Calculated results with some random noise added

1. 3C-GaP, sulfur-tellurium pair (S_P–Te_P): approximate HSE (remark: the host may rearrange around S_P–Te_P(0)) transition level ε(2+/0) measured from the VBM 2.1 eV
2. 4H-SiC, vacancy on the carbon sublattice (V_C): approximate HSE transition level ε(+/0) measured from the VBM 1.71 eV
3. WS2 (P63/mmc), F migration by the interstitial mechanism, bulk 2H, charge -1: approximate r²SCAN (remark: r2SCAN's barrier changed by -0.12 eV from the smaller supercell to the larger, so it may not be converged in the cell's size) migration barrier within the (0 0 1) plane 1.61 eV
4. bixbyite Sc₂O₃, aluminum-vacancy pair (Al_Sc–V_Sc): approximate HSE E_b for Al_Sc (q = 0) + V_Sc (q = -3) -> (Al_Sc-V_Sc) (q = -3) (positive if bound) -0.01 eV
5. α-quartz GeO₂ (P3₁21, trigonal), oxygen-vacancy-assisted migration of oxygen-site nitrogen, q=+1: approximate r²SCAN (remark: r2SCAN's barrier changed by -0.34 eV from the smaller supercell to the larger, so it may not be converged in the cell's size; In r2SCAN a form with the empty site further from the guest, or the host further rearranged, lies up to 1.4 eV below the lowest compact form; The r2SCAN search in 243 sites also met a path whose top is at only about 2.0 eV) migration barrier for 3D percolation 3.02 eV
6. alpha-Ge, bismuth-oxygen pair (Bi_Ge–Oᵢ): approximate HSE E_b for neutral defects (positive if bound) -0.45 eV
7. rock-salt ZrN (Fm-3m, cubic), zirconium-vacancy-assisted migration of zirconium-site manganese: approximate r²SCAN (remark: The lowest form has the vacancy as far from the guest as the definition allows, so they may repel, and be kept together only by the definition) migration barrier for 3D percolation 3.37 eV
8. 2H-WSe₂, phosphorus-vacancy pair (P_Se–V_Se): approximate HSE (remark: P_Se–v_Se(-2) has its parts in two layers) E_b for P_Se (q = -1) + V_Se (q = -1) -> (P_Se-V_Se) (q = -2) (positive if bound) 0.09 eV
9. diamond (C), aluminum-arsenic pair (Al_C–As_C): approximate HSE E_b for neutral defects (positive if bound) 3.85 eV
10. m-HfO₂, tungsten-vacancy pair (W_Hf–V_O): approximate HSE E_b for neutral defects (positive if bound) 0.84 eV
11. rhombohedral perovskite AlLaO₃, fluorine-strontium pair (F_O–Sr_La): approximate HSE E_b for E_F at midgap (positive if bound) 0 eV
12. monoclinic ZrO₂ (P2₁/c, monoclinic), beryllium diffusing interstitially, q=+2: approximate HSE migration energy barrier along the [0 0 1] direction 0.55 eV
13. α-Al2O3 (R-3c), La on Al's site next to Zn on Al's site: approximate HSE E_b for E_F at midgap (positive if bound) -0.15 eV
14. wurtzite AlN, carbon-vacancy pair (C_N–V_N): approximate HSE E_b for C_N (q = 0) + V_N (q = +3) -> (C_N-V_N) (q = +3) (positive if bound) 0.83 eV
15. cubic Y₂O₃, calcium-vacancy pair (Ca_Y–V_Y): approximate HSE (remark: the host may rearrange around Ca_Y–v_Y(+1); the host may rearrange around Ca_Y–v_Y(0)) transition level ε(+/0) measured from the VBM 0.25 eV
16. zinc-blende GaAs (F-43m, cubic), sulfur-vacancy pair (S_As–V_As): approximate HSE (remark: the host may rearrange around S_As–v_As(0); S_As–v_As can rearrange into a lower defect; v_As can rearrange into a lower defect) E_b for S_As (q = +1) + V_As (q = -1) -> (S_As-V_As) (q = 0) (positive if bound) 0.71 eV